Surrogate-model predictions

Compound & Theory & Remark & Work of separation [J/m²] \\
\hline
Ce(111) on V-ended VB2(0001) (aluminium diboride structure) & ML-r2SCAN+rVV10 & this method has passed no lab check, and failed one on pairs that react & 3.35 \\
Ca(111)/SrO-terminated SrTiO$_3$(001) interface & ML-r2SCAN+rVV10 & this method failed a lab check: a work of adhesion's change between two substrates & 0.62 \\